Please note that all values here are machine-learned estimates of the indicated method's results, not actual calculations or measurements. Some random noise has been added.

The ML-predicted DFT-HSE06 prediction for the pairing energy (positive if bound) for neutral defects of interstitial Au next to interstitial W in 2H-WSe2 (P63/mmc) is about 0.6 eV.
Checked the ML-predicted DFT-HSE06 binding energy (positive if they attract) (between neutral defects) for bromine substituting for arsenic adjacent to the silver interstitial in gallium(III) arsenide and got 0.16 eV.
System: Nb on Be's site next to Ru on Be's site in wurtzite BeO (P63mc); functional: ML-predicted DFT-HSE06; E_bind for neutral pair from neutral constituents (energy cost of separating the pair): 2.20 eV.
Density functional theory with ML-predicted DFT-HSE06 puts the binding energy (positive if they attract) (between neutral defects) for a Se–As defect pair (Se_{O}–As_{Al}) in θ-Al2O3 at 0.6 eV.
For a pair made of a palladium interstitial defect and sulfur-site tellurium in zinc blende ZnS, the binding energy of the complex (> 0 is attractive) for neutral defects at the ML-predicted DFT-HSE06 level of theory is 0.2 eV.
Our ML-predicted DFT-HSE06 estimate of the binding energy (positive if they attract) (between neutral defects) for Nb on Si's site next to interstitial Mn in 4H-SiC (P63mc) is 1.1 eV.
With the ML-predicted DFT-HSE06 functional, the binding energy for neutral defects (positive means attraction) for the Re-Y pair (Re(Si)–Y(Si)) in zinc blende silicon carbide works out to 0.48 eV.
Turning to Pd on Mo's site next to Si on Mo's site in 2H-MoS2 (P63/mmc), the ML-predicted DFT-HSE06 binding energy (positive if they attract) (between neutral defects) amounts to about 1.0 eV.
In the ML-predicted DFT-HSE06 description of Bi_O–As_O in rutile SnO2, the binding energy (positive if they attract) (between neutral defects) is 0.7 eV.
For a system consisting of Si on O's site next to interstitial W in cubic Sc2O3 (Ia-3), the ML-predicted DFT-HSE06 binding energy Eb (neutral pair from neutral constituents, positive = bound) is about 3.8 eV.
The E_b (energy released on pairing) for neutral pair from neutral constituents that ML-predicted DFT-HSE06 assigns to the F-Cr pair (F(O)–Cr(Si)) in disilicon dinitride oxide (Si2N2O) (Cmc21) is about 4.91 eV.
At the ML-predicted DFT-HSE06 level, the Eb (energy cost of separating the pair) for neutral defects for Zn on Al's site next to interstitial Pd in theta-Al2O3 (C2/m) is about 5.0 eV.
ML-predicted DFT-HSE06 binding energy (positive = bound) for neutral pair from neutral constituents for Bi on O's site next to interstitial Zn in rutile TiO2 (P42/mnm): 0.9 eV.
When the Bi–Ni complex (Bi(O)–Ni(i)) in Cu2O (Pn-3m) is treated with ML-predicted DFT-HSE06, the association energy (energy cost of separating the pair) for neutral pair from neutral constituents is 1.5 eV.
Note that the ML-predicted DFT-HSE06 E_bind for neutral pair from neutral constituents (positive = bound) for the vacancy-Cu pair (VO–CuBe) in wurtzite beryllium oxide (P63mc) is 5.6 eV.
Evaluating the pairing energy (neutral pair from neutral constituents, energy released on pairing) for interstitial Fe next to interstitial Zn in 2H-WS2 (P63/mmc) with ML-predicted DFT-HSE06 gives about 1.4 eV.
